Estimates from a network trained on simulations

[ML-HSE] LiMgAlS3 [Cc]: estimated energy band gap = 4.8 eV
[ML-HSE] NaAlCr4S8 [F-43m]: estimated energy band gap = 2.3 eV